Rough figures, taken from calculations and perturbed at random.

[approximate DFT (r2SCAN)] The solute–vacancy binding energy Eb (Eb > 0 for attraction) for migration of the Mg_Ni–V_Ni pair in fcc Ni is 0.2 eV.
Property: electron barrier from the bottom layer into the top layer; system: the 2D heterostructure BiClTe/WSi₂N₄; approximate r²SCAN+rVV10 with HSE06 band edges value: -0.99 eV.
What does approximate r²SCAN+rVV10 with HSE06 band edges give for the electron barrier from the bottom layer into the top layer of HfNCl on GaGeTe? about -0.16 eV.
Checked the approximate hybrid DFT (HSE06) pair binding energy (isolated defects minus complex) for neutral defects for a pair made of an Al-for-Zn substitution and a Cl-for-Se substitution in zinc-blende ZnSe (remark: the host may rearrange around Al_Zn–Cl_Se(0)) and got 0.2 eV.
Approximate hybrid DFT (HSE06) puts the segregation energy relative to bulk germanium for interstitial H at the Ge/Si(111) interface (1.95×10¹⁴ per cm²) at -0.11 eV.
Going by approximate hybrid DFT (HSE06), the trap level Et − Ev (1+/0) for a pair made of a Ge-for-Al substitution and an O monovacancy in alpha-Al₂O₃ (remark: Ge_Al–v_O can rearrange into a lower defect) should be 5.4 eV.
For the 2D heterostructure PbI₂/SnS (remark: this method failed a lab check: barrier for holes), approximate r²SCAN+rVV10 with HSE06 band edges gives the hole barrier from the bottom layer into the top layer as 1.72 eV.
Based on approximate r²SCAN (VASP, relaxed), the ΔΦBn for sample 14 of the contact of amorphous Ti₀.₅₀Si₀.₅₀ on silicon with Si replaced by As at plane 4, site 4 (4 Si neighbours) is estimated at -0.39 eV.
When a crystalline W₃Ti gate on HfO₂, with 4.5 O/nm² at the interface (remark: a learned potential made the glass) is treated with approximate DFT (r2SCAN), the rigid work of separation is about 3.8 J/m².
